# Neural-network predictions for materials that may not exist (not simulated directly)

ML-DFT (r2SCAN) run on orthorhombic Pd6CoMn2 (Fmmm, #69) finished: plasma energy ħω_p = 4.66 eV
ML-DFT (r2SCAN) run on Fe3Mo on a-ZrO2, interfacial oxygen 7 nm⁻² (remark: a learned potential made the glass; this method failed a lab check) finished: effective work function (EWF) = 4.72 eV
ML-hybrid DFT (HSE06) run on Ba2Pd6AuSi (C2/m) finished: predicted E_gap = 0.00 eV
ML-DFT (r2SCAN) run on amorphous 54.7SiO2-24.2Sc2O3-21.1ZrO2 (mol%) (remark: a learned potential made the glass) finished: DC dielectric constant = 11.2
ML-r2SCAN+rVV10 run on 1L-SnS2 contacted by WSi2(110) finished: work of adhesion W_adh for rigid separation = 3.17 J m-2
ML-r2SCAN+rVV10 with HSE06 band edges run on LiBiS2 (R-3c), C on Bi's site (remark: further charges may be stable) finished: acceptor level (0/-) above Ev = 0.57 eV
ML-DFT (r2SCAN) run on cubic InRuY2 (Fm-3m, #225) finished: ρ(300 K) = 23.1 μΩ cm
ML-r2SCAN+rVV10 run on amorphous H60B27Si3O10 at 2.254 g/cm³ (remark: a learned potential made the glass) finished: elastic modulus = 186 GPa